Calculated results with some random noise added

Calculations on Mg migration by the vacancy mechanism in Ni in Fm-3m (fcc, on Ni's site, paired with a vacancy of Ni) with approximate r2SCAN yield a barrier to long-range migration in three dimensions of 1.56 eV.